Estimated by a model fitted to DFT

{"formula": "iridium (111)/ruthenium diboride (210) (ruthenium diboride structure)", "xc": "estimated r²SCAN+rVV10", "remark": "this method has passed no lab check, and failed one on pairs that react", "work of separation [J/m2]": 4.1}
{"formula": "Pnma PtSi(100) on Pn-3m Cu2O(111)", "xc": "estimated r²SCAN+rVV10", "remark": "this method failed a lab check: work of separation", "work of separation [J/m2]": 2.15}
{"formula": "iron platinum (001) [P4/mmm] on a lanthanum fluorosulfide (001) [P4/nmm] substrate", "xc": "estimated r²SCAN+rVV10", "remark": "this method failed a lab check: work of separation", "work of separation [J/m2]": 2.03}
{"formula": "P21/m TaSe3(001) on R-3m GaGeTe(0001)", "xc": "estimated r²SCAN+rVV10", "remark": "this method failed a lab check: work of separation", "work of separation [J/m2]": 0.28}